Estimated by a model fitted to DFT

With surrogate HSE06, we obtain for interstitial Na beside a Ca_Hf substitution in monoclinic HfO2 (P21/c) (remark: shallow levels aren't counted) a ε(+1/-1) above the valence band maximum of 0.96 eV.